Values estimated by a neural network for materials that may not exist.

compound & space group & system & functional & remark & result \\
\hline
bilayer of CdTeO$_3$(Ag$_2$O) & - & - & ML-r²SCAN+rVV10 & this method failed a lab check & interlayer separation energy 0.506 J/m² \\
CaNiP2O7 & Imma & - & ML-r2SCAN meta-GGA & - & ε$_s$ 8.7 \\
ScInO$_4$ & P2/c & (010) face & ML-r²SCAN+U & - & specific surface energy 1.11 J/m² \\
SrBe$_2$GeS$_4$ & I$\bar{4}$2m & - & ML-r²SCAN, averaged at 300 K, over all directions & - & mean hole effective mass m$_h$* 0.69 m0 \\
I41md NbAs(001) on I4/mmm Bi2O2Se(112) & - & - & ML-r²SCAN+rVV10 with HSE06 band edges & this method failed a lab check & electron injection barrier -0.48 eV \\
β-Al$_{0.75}$In$_{0.25}$GaO$_3$–β-Al$_{0.75}$In$_{0.5}$Ga$_{0.75}$O$_3$ heterointerface, coherently strained to (010)-oriented β-Ga$_2$O$_3$ & - & - & an ML model of a dielectric-dependent hybrid + spin-orbit coupling & this method failed a lab check & conduction band offset ΔE$_c$ (positive if lower in β-Al$_{0.75}$In$_{0.25}$GaO$_3$) -0.56 eV \\
SiO$_2$/HfO$_2$ (amorphous, oxide dipole layer with Rb/Pb = 75/25) & - & - & ML-r2SCAN meta-GGA & a learned potential made the glass; this method failed a lab check; the HfO2 is largely crystalline & threshold voltage shift -1.832 V \\
Ba$_2$Ta$_2$Te$_2$O$_{11}$ & P2$_1$/m & - & ML-r2SCAN meta-GGA & - & ε$_s$ 27.0 \\
amorphous Ge54As4Te36S6 & - & - & ML-r2SCAN meta-GGA & a learned potential made the glass & dielectric constant κ (static) 29.0 \\
AlAs$_{0.625}$P$_{0.375}$–Al$_{0.4375}$Ga$_{0.5625}$As heterointerface, coherently strained to (110)-oriented InP & - & - & ML-HSE06 + spin-orbit coupling & this method failed a lab check & valence band offset ΔE$_v$ (positive if lower in Al$_{0.4375}$Ga$_{0.5625}$As) -0.40 eV \\
AgBiSnS$_3$ & P2$_1$/m & Ag on the Bi site & ML-r²SCAN+rVV10 with HSE06 band edges & further charges may be stable & (1+/0) level relative to the valence band maximum 0.15 eV \\
NbRu$_3$Zn$_2$ & Cmmm & - & ML-r2SCAN meta-GGA & - & estimated band gap 0.00 eV \\
Yb$_9$Dy$_4$Sn$_3$Te$_{16}$ & C2/m & pair of Dy_Yb and Yb_Dy antisite defects, charge: 0 & ML-r2SCAN meta-GGA & - & swap energy ΔE$_{swap}$ for two nearby atoms 0.00 eV \\
V$_4$ClF$_{11}$ & P2 & - & ML-r²SCAN+U & - & effective hole mass 14.5 m0 \\
LiCa$_2$Si$_3$O$_8$(OH) & P$\bar{1}$ & vacancy on the Ca sublattice, growth conditions most conducive to defect formation & ML-r²SCAN with HSE06 band edges & further charges may be stable & defect formation energy at mid-gap 1.33 eV \\
Fe7Tc16Ir8S & Fm-3m & - & ML-r2SCAN meta-GGA & - & ω$_p$ 3.01 eV \\